Task: estimate the ML-DFT-HSE06 result for PuSb (space group #123).
Answer: predicted energy band gap 0.00 eV

Q: What does ML-DFT-HSE06 give for AgNiAsO4 (space group Fdd2)?
A: The predicted energy band gap is 2.59 eV.